formula  functional  remark  average coordination number Z
amorphous Ni80Si16N4  ML-r2SCAN  a learned potential made the glass  12
a-In0.11As0.15Te0.09Se0.65  ML-r2SCAN+rVV10  a learned potential made the glass  3
a-Ge0.54As0.19Se0.27  ML-r2SCAN+rVV10  a learned potential made the glass  3
a-Sn0.15S0.85  ML-r2SCAN+rVV10  a learned potential made the glass  2
Ir0.62Fe0.14Si0.24 metallic glass  ML-r2SCAN  a learned potential made the glass  11
a-Si-H-N (17 at.% H and 15 at.% N, balance Si, density 2.355 g/cm³)  ML-r2SCAN+rVV10  a learned potential made the glass; the potential biases the coordination  4
Co0.74Ta0.26 metallic glass  ML-r2SCAN  a learned potential made the glass  13
a-As0.12Sb0.16Te0.42S0.3  ML-r2SCAN+rVV10  a learned potential made the glass  2
Ni0.83Hf0.17 metallic glass  ML-r2SCAN  a learned potential made the glass  12
a-C-H (35 at.% H, balance C, density 2.358 g/cm³)  ML-r2SCAN+rVV10  a learned potential made the glass; the potential biases the coordination  4
a-Al0.62C0.25N0.07H0.06 (density 2.433 g/cm³)  ML-r2SCAN+rVV10  a learned potential made the glass; the potential biases the coordination  4
a-Ge0.6Te0.11O0.29  ML-r2SCAN+rVV10  a learned potential made the glass  4
Fe0.66Ti0.08B0.26 metallic glass  ML-r2SCAN  a learned potential made the glass  12
amorphous Ga26S26Sb48  ML-r2SCAN+rVV10  a learned potential made the glass  3
amorphous C70Ba21H9 at 1.979 g/cm³  ML-r2SCAN+rVV10  a learned potential made the glass; the potential biases the coordination  5
a-Ge0.1As0.27Sb0.43Se0.2  ML-r2SCAN+rVV10  a learned potential made the glass  3
a-Ti0.07Te0.69S0.24  ML-r2SCAN+rVV10  a learned potential made the glass  2
Zr0.57Al0.43 metallic glass  ML-r2SCAN  a learned potential made the glass  12
a-Zn0.32Si0.44Se0.24  ML-r2SCAN+rVV10  a learned potential made the glass  4
W0.9Ni0.05B0.05 metallic glass  ML-r2SCAN  a learned potential made the glass  13
a-Ge0.12Sb0.09Te0.05Se0.74  ML-r2SCAN+rVV10  a learned potential made the glass  2
a-Nb0.12C0.6H0.28 (density 2.351 g/cm³)  ML-r2SCAN+rVV10  a learned potential made the glass; the potential biases the coordination  4
a-In0.14Ge0.23Se0.63  ML-r2SCAN+rVV10  a learned potential made the glass  3
amorphous Ca53P32La15  ML-r2SCAN  a learned potential made the glass  10